Estimated by a model fitted to DFT

ML-HSE06 predicts that the 1NN complex of Sc occupying one Al site with the Fe-on-Al substitution in wurtzite AlN (remark: shallow levels aren't counted) has a ε(+1/0) − E_V of 0.49 eV.
estimated HSE06 gives the nearest-neighbour configuration of one P atom in place of a host Ge atom and the Zn_Ge substitutional defect in germanium a defect-pair binding energy for P_Ge(+1) + Zn_Ge(-2) → P_Ge–Zn_Ge(-1) of 0.9 eV.
ML-HSE06 gives a V_Ga vacancy paired with a vacant gallium site in crystalline InGaZnO4, with Ga and Zn ordered in rows (remark: shallow levels aren't counted) a transition level for -3/-5 relative to the VBM of 2.66 eV.
surrogate HSE06 gives a Mn atom occupying a Ga site paired with a V_Ga vacancy in β-Ga2O3 (C2/m) (remark: shallow levels aren't counted) a transition level above valence band (-1/-2) of 1.98 eV.
ML-predicted HSE06 predicts that substitutional Be on the Si site as a nearest neighbour of the B_Si substitutional defect in sinoite (Si2N2O) (remark: shallow levels aren't counted) has a thermodynamic charge transition level (+1/0) from the valence band of 0.35 eV.
surrogate HSE06 gives substitutional W on the Hf site paired with Si occupying one Hf site at nearest-neighbour distance in polar orthorhombic HfO2 (remark: shallow levels aren't counted) a charge transition level (+2/+1) below the conduction band minimum of 2.79 eV.
ML-estimated HSE06 predicts that Na on Ga's site next to interstitial F in zinc-blende GaP (F-43m) (remark: shallow levels aren't counted) has a 0/-1 ionization level above the VBM of 0.37 eV.
ML-HSE06 gives N on Si's site next to interstitial Fe in diamond cubic Si (Fd-3m) a binding energy for N_Si(-1) + Fe_i(0) → N_Si–Fe_i(-1) of 1.14 eV.
ML-estimated HSE06 predicts that a complex of a P_B substitution and Zr substituting for B in cubic BN has a charge-conserving binding energy for P_B(0) + Zr_B(0) → P_B–Zr_B(0) of 1.46 eV.
ML-HSE06 predicts that the O interstitial adjacent to Fe occupying one Al site in α-Al2O3 has a binding energy (positive if they attract) (Fe_Al(+1) + O_i(+1) → Fe_Al–O_i(+2)) of 0.03 eV.
ML-predicted HSE06 predicts that one H atom in an interstitial position next to S substituting for O in MgO (Fm-3m) has a binding energy (positive if they attract) (S_O(0) + H_i(-1) → S_O–H_i(-1)) of 0.26 eV.
estimated HSE06 gives indium replacing an yttrium atom next to nitrogen substituting for oxygen in cubic Y2O3 (Ia-3) (remark: shallow levels aren't counted) a transition level below conduction band (-1/-2) of 0.09 eV.